Estimates for ideal, clean interfaces

We ran ML-r2SCAN+rVV10 on hexagonal CaIn₂P₂(0001) deposited on tetragonal ZrGeO₄(001) and found that its work of separation W_sep is 1.11 J/m^2.

When hexagonal InN(0001)A deposited on hexagonal SrIn₂P₂(0001) is calculated with ML-r2SCAN+rVV10, the work of separation W_sep is 2.2 J/m^2.

We ran ML-r2SCAN+rVV10 on cubic AlAs(110) deposited on trigonal Rb₂PtC₂(10-10) and found that its work of separation W_sep is 0.32 J/m^2.

We ran ML-r2SCAN+rVV10 on P4/mmm MnIr(101) on I41/amd YSi2(001) and found that its work of separation W_sep is 3.61 J/m^2.

We ran ML-r2SCAN+rVV10 on CuPd(110)/Bi₂O₃(−101) (remark: this method failed a lab check: a work of adhesion's change between two substrates) and found that its work of separation W_sep is 1.08 J/m^2.

We ran ML-r2SCAN+rVV10 on W(110) on Li2CO3(001) (zabuyelite structure) (remark: this method failed a lab check: a work of adhesion's change between two substrates) and found that its work of separation W_sep is 0.47 J/m^2.

When cubic BaNbO₃(110) deposited on orthorhombic LaYO₃(100) is calculated with ML-r2SCAN+rVV10 (remark: this method failed a lab check: work of separation), the work of separation W_sep is 2.65 J/m^2.

We ran ML-r2SCAN+rVV10 on hexagonal TaSi₂(10-10) deposited on tetragonal Ta₄N₅(001) and found that its work of separation W_sep is 2.71 J/m^2.